ML estimates for possibly hypothetical materials (not calculations):

Ca3PtFe (space group Pmmn) by ML-DFT (r2SCAN) => resistivity scaling figure of merit ρλ for the best axis 25.3 ×10⁻¹⁶ Ω m²
MgGe6Bi (space group P4/mmm) by ML-DFT (r2SCAN) => resistivity scaling figure of merit ρλ for the best axis 16.7 ×10⁻¹⁶ Ω m²
Ca8Rh2Sn (space group C2, No. 5) by ML-DFT (r2SCAN) => resistivity scaling figure of merit ρλ for the best axis 31.5 ×10⁻¹⁶ Ω m²
K6WAl (space group Amm2, No. 38) by ML-DFT (r2SCAN) => resistivity scaling figure of merit ρλ for the best axis 35.1 ×10⁻¹⁶ Ω m²
CuPtAl5 (space group P4/mmm, No. 123) by ML-DFT (r2SCAN) => resistivity scaling figure of merit ρλ for the best axis 11.4 ×10⁻¹⁶ Ω m²
BaAc3HfCu3As8 (space group Imm2) by ML-r2SCAN+rVV10 => resistivity scaling figure of merit ρλ for the best axis 19.5 ×10⁻¹⁶ Ω m²
Sr2Co3PdGa4 (space group P-4m2) by ML-DFT (r2SCAN) => resistivity scaling figure of merit ρλ for the best axis 22.4 ×10⁻¹⁶ Ω m²
SrLaInGe3Pd2Rh2 (space group I4/mmm) by ML-DFT (r2SCAN) => resistivity scaling figure of merit ρλ for the best axis 14.9 ×10⁻¹⁶ Ω m²
MnFeNi4P16 (space group C2/c, No. 15) by ML-DFT (r2SCAN) => resistivity scaling figure of merit ρλ for the best axis 44.8 ×10⁻¹⁶ Ω m²
Be3Sb2P4 (space group R3m) by ML-r2SCAN+rVV10 => resistivity scaling figure of merit ρλ for the best axis 62.7 ×10⁻¹⁶ Ω m²
Sr5CaAu6 (space group Immm) by ML-DFT (r2SCAN) => resistivity scaling figure of merit ρλ for the best axis 11.7 ×10⁻¹⁶ Ω m²
Mg5Mn2Cu4Pd10 (space group Immm, No. 71) by ML-DFT (r2SCAN) => resistivity scaling figure of merit ρλ for the best axis 15.5 ×10⁻¹⁶ Ω m²